Li$_8$N$_{18}$Ta$_9$(2$\bar{1}$$\bar{1}$3) surface (space group P$\bar{3}$1m) | ML-DFT (r2SCAN) | γ$_{surf}$: 0.99 J/m2
Ge$_2$LiMn$_{15}$O$_{22}$V (space group C2/c) | ML-r2SCAN+U | bulk modulus: 142 GPa
Sr2Cu(AsO4)2 (space group C2/m), at 300 K | ML-DFT (r2SCAN) | k$_L$ (no isotope scattering): 2.37 W m-1 K-1
Cl$_3$H$_3$NSc(101) surface (space group P$\bar{1}$), from the bulk band edges | ML-hybrid DFT (HSE06) | IP: 8.41 eV